Estimates, from a fitted model

# ML-estimated fundamental band gap [eV]; ML-estimated Debye temperature Θ_D [kelvins]
PrLiSe2 2.39, 246
H4Fe2O5 2.62, 541
CuHgS0.8Se0.2Cl 1.80, 169
Ba3Er0.01Fe0.99S4Cl 1.63, 233
K3Ta1.85V0.15AsS11 2.04, 204
Cu2Ge0.75Si0.25S3 1.82, 339
RbPtI3 1.50, 107
Te2O 1.26, 182